According to ML-r2SCAN with HSE06 band edges, diamond(001) covered by Sb (remark: this method failed a lab check) has a ΦBn of 4.36 eV.